Machine-learning estimates, not calculations

ML-estimated r2SCAN+rVV10 predicts that Cd(0001) on Ti-ended Ti2AlC(0001) (211 MAX structure) (remark: this method has passed no lab check, and failed one on pairs that react) has an ideal work of separation of 3.11 J m⁻². ML-estimated r2SCAN+rVV10 gives ZrTe2(0001) on a SnS(100) substrate (remark: this method failed a lab check: work of separation) an ideal work of separation of 0.34 J m⁻². ML-estimated r2SCAN+rVV10 predicts that AlB2-type YSi2(10-11) on a CuAu(110) substrate has an ideal work of separation of 2.44 J m⁻². ML-estimated r2SCAN+rVV10 gives MgCu2(110) on a NbIr3(110) substrate an ideal work of separation of 4.7 J m⁻². ML-estimated r2SCAN+rVV10 gives Pb(001) bonded to FeSi-structured CoSi(001) (remark: this method has passed no lab check, and failed one on pairs that react) an ideal work of separation of 1.54 J m⁻². ML-estimated r2SCAN+rVV10 gives KNdS2(0001) on a CdAs2(100) substrate an ideal work of separation of 0.65 J m⁻². ML-estimated r2SCAN+rVV10 predicts that Cr3C2(100) on a FePt(100) substrate has an ideal work of separation of 5.83 J m⁻². ML-estimated r2SCAN+rVV10 predicts that Tl(0001) bonded to rhombohedral oxyfluoride-structured YOF(0001) (remark: this method failed a lab check: a work of adhesion's change between two substrates) has an ideal work of separation of 0.37 J m⁻². ML-estimated r2SCAN+rVV10 gives Cmcm YGe3(001) on R-3m GaGeTe(0001) (remark: this method failed a lab check: work of separation) an ideal work of separation of 0.43 J m⁻². ML-estimated r2SCAN+rVV10 gives YSe(100) on a CdGeAs2(100) substrate (remark: this method failed a lab check: work of separation) an ideal work of separation of 1.25 J m⁻². ML-estimated r2SCAN+rVV10 predicts that Ta2N(10-10) on a HfSi(210) substrate has an ideal work of separation of 3.82 J m⁻². ML-estimated r2SCAN+rVV10 predicts that CuAu(110) on a Lu(0001) substrate has an ideal work of separation of 3.63 J m⁻². ML-estimated r2SCAN+rVV10 gives SrMg(100) on a Zr2Si(001) substrate an ideal work of separation of 2.18 J m⁻². ML-estimated r2SCAN+rVV10 predicts that RbAlF4(001) on a GaF3(01-12) substrate has an ideal work of separation of 0.22 J m⁻². ML-estimated r2SCAN+rVV10 predicts that Cu2CdSnS4(103) on an AgCl(110) substrate has an ideal work of separation of 0.8 J m⁻². ML-estimated r2SCAN+rVV10 predicts that AgBr(100) on a BiOCl(001) substrate has an ideal work of separation of 0.44 J m⁻².